Output of a DFT surrogate for materials that may not exist:

Pd₅Zn₂Si (Imm2, orthorhombic)
functional: ML-r²SCAN
enthalpy of formation: -0.54 eV/atom

Y4ZnSi3 (Pmm2), neutral Zn vacancy, Zn-rich
functional: ML-r²SCAN
energy of formation: 1.60 eV

LaGaO₃(120) (orthorhombic perovskite type) with a Zr(0001) overlayer
functional: ML-r2SCAN+rVV10
remark: this method failed a lab check
work of separation W_sep: 2.93 J/m²

I41/amd YSi2(001) on P63mc CdSe(11-20)
functional: ML-r2SCAN+rVV10 with HSE06 band edges
remark: this method failed a lab check
Schottky barrier Φn: 0.02 eV

Al3MoO6 (Ia-3)
functional: ML-r²SCAN
estimated Eg: 2.12 eV

GaPdLiF₆ (P-31c, trigonal)
functional: ML-r2SCAN and HSE06
ion-clamped dielectric constant: 2.44

InZn₂RbTe₄ (I-42m, tetragonal)
functional: ML-r2SCAN+rVV10
enthalpy of formation: -0.64 eV/atom

C₂₀H₁₂Br₂O₈ (P31m, trigonal)
functional: ML-r2SCAN+rVV10
estimated Eg: 2.36 eV